Machine-learning estimates for possibly hypothetical materials (not calculations).

ML-DFT-r2SCAN run on amorphous La51As49 oxide (remark: a learned potential made the glass) finished: formation energy = -2.83 eV per atom
ML-DFT-r2SCAN run on amorphous Si0.69Ta0.31O2.155 (remark: a learned potential made the glass) finished: formation energy = -2.93 eV per atom
ML-r2SCAN+D3 run on amorphous Sb28Ge20As6Se46 (remark: a learned potential made the glass) finished: formation energy = -0.09 eV per atom
ML-r2SCAN+D3 run on amorphous Ge28Si7S65 (remark: a learned potential made the glass) finished: formation energy = -0.34 eV per atom
ML-DFT-r2SCAN run on amorphous Si0.69Al0.27Ti0.04O1.865 (remark: a learned potential made the glass) finished: formation energy = -2.96 eV per atom
ML-r2SCAN+D3 run on amorphous As10S90 (remark: a learned potential made the glass) finished: formation energy = 0.01 eV per atom
ML-DFT-r2SCAN run on amorphous Al0.78Si0.13Ti0.09O1.61 (remark: a learned potential made the glass) finished: formation energy = -3.10 eV per atom
ML-DFT-r2SCAN run on amorphous Al54Si34Sr12 oxynitride with 37% N (remark: a learned potential made the glass) finished: formation energy = -2.35 eV per atom
ML-r2SCAN+D3 run on amorphous Sb32Ge22Se39Ga7 (remark: a learned potential made the glass) finished: formation energy = -0.13 eV per atom
ML-DFT-r2SCAN run on amorphous Al0.4Ta0.31Y0.25Si0.04O1.83 (remark: a learned potential made the glass) finished: formation energy = -3.24 eV per atom
ML-r2SCAN+D3 run on amorphous Ge0.23Te0.73Se0.04 (remark: a learned potential made the glass) finished: formation energy = 0.06 eV per atom
ML-r2SCAN+D3 run on amorphous As0.26Te0.27Se0.47 (remark: a learned potential made the glass) finished: formation energy = 0.04 eV per atom